Estimates for ideal, clean interfaces

According to estimated r2SCAN+rVV10, RuB₂(100) [Pmmn] covered by AuZn(110) [Pm-3m] has an ideal work of separation of 2.72 J m⁻².
At the estimated r2SCAN+rVV10 level, Sr(111) on tugarinovite-type MoO₂(−101) (remark: this method has passed no lab check, and failed one on pairs that react) shows an ideal work of separation of 2.39 J m⁻².
At the estimated r2SCAN+rVV10 level, InBi(001) [P4/nmm] covered by CoB(001) [Pnma] shows an ideal work of separation of 1.35 J m⁻².
At the estimated r2SCAN+rVV10 level, ZrSi(010) [Cmcm] covered by PtSe₂(0001) [P-3m1] shows an ideal work of separation of 0.66 J m⁻².
At the estimated r2SCAN+rVV10 level, Ag(110) [Fm-3m] covered by VNi₃(112) [I4/mmm] shows an ideal work of separation of 2.65 J m⁻².
According to estimated r2SCAN+rVV10, InGaO₃(11-20) [P6₃/mmc] covered by NiAl(110) [Pm-3m] (remark: this method failed a lab check: work of separation) has an ideal work of separation of 1.77 J m⁻².
At the estimated r2SCAN+rVV10 level, V₃Si(110) [Pm-3n] covered by ZrRh₃(110) [Pm-3m] shows an ideal work of separation of 6.36 J m⁻².
At the estimated r2SCAN+rVV10 level, Bi₂Se₃(0001) [R-3m] covered by Th₂N₂Te(101) [I4/mmm] shows an ideal work of separation of 0.59 J m⁻².
According to estimated r2SCAN+rVV10, Ni(110) [Fm-3m] covered by NbGa₃(101) [I4/mmm] has an ideal work of separation of 4.21 J m⁻².
At the estimated r2SCAN+rVV10 level, MnIr(112) [P4/mmm] covered by NdPt₂(111) [Fd-3m] shows an ideal work of separation of 3.61 J m⁻².
At the estimated r2SCAN+rVV10 level, GaN(11-20) [P6₃mc] covered by Cu₂ZnSnS₄(100) [I-4] shows an ideal work of separation of 0.82 J m⁻².
At the estimated r2SCAN+rVV10 level, RuAs₂(010) [Pnnm] covered by BaSiO₃(001) [P2₁2₁2₁] shows an ideal work of separation of 0.48 J m⁻².
At the estimated r2SCAN+rVV10 level, RbHoS₂(0001) [R-3m] covered by BaNbO₃(100) [Pm-3m] (remark: this method failed a lab check: work of separation) shows an ideal work of separation of 0.49 J m⁻².
At the estimated r2SCAN+rVV10 level, Ti₂AlN(0001) [P6₃/mmc] covered by YSi₂(11-20) [P6/mmm] shows an ideal work of separation of 3.3 J m⁻².
According to estimated r2SCAN+rVV10, LaOCl(001) [P4/nmm] covered by TiN(100) [Fm-3m] (remark: this method failed a lab check: work of separation) has an ideal work of separation of 0.6 J m⁻².
At the estimated r2SCAN+rVV10 level, Mg(10-10) [P6₃/mmc] covered by PtSi(101) [Pnma] shows an ideal work of separation of 2.44 J m⁻².
According to estimated r2SCAN+rVV10, LuPd(100) [Pm-3m] covered by Ni₃Se₂(10-11) [R32] has an ideal work of separation of 2.88 J m⁻².
According to estimated r2SCAN+rVV10, Cs₂ZrCl₆(100) [Fm-3m] covered by Fe₂B(001) [I4/mcm] (remark: this method failed a lab check: work of separation) has an ideal work of separation of 0.23 J m⁻².
According to estimated r2SCAN+rVV10, Ir(111) on Ga₂O₃(11−20) (corundum type) (remark: this method failed a lab check: a work of adhesion's change between two substrates) has an ideal work of separation of 1.85 J m⁻².
At the estimated r2SCAN+rVV10 level, Pnma BaCO3(100) on Fm-3m Li2S(111) shows an ideal work of separation of 0.48 J m⁻².
According to estimated r2SCAN+rVV10, Pd₃Sn(110) [Pm-3m] covered by CaAg(001) [Cmcm] has an ideal work of separation of 2.85 J m⁻².
According to estimated r2SCAN+rVV10, MoO₂(10-1) [P2₁/c] covered by HfIr₃(110) [Pm-3m] has an ideal work of separation of 2.8 J m⁻².
At the estimated r2SCAN+rVV10 level, CaAg(001) [Cmcm] covered by Cs(100) [Im-3m] shows an ideal work of separation of 0.5 J m⁻².
At the estimated r2SCAN+rVV10 level, Rb₂O(111) [Fm-3m] covered by TlF(001) [Pbcm] shows an ideal work of separation of 0.5 J m⁻².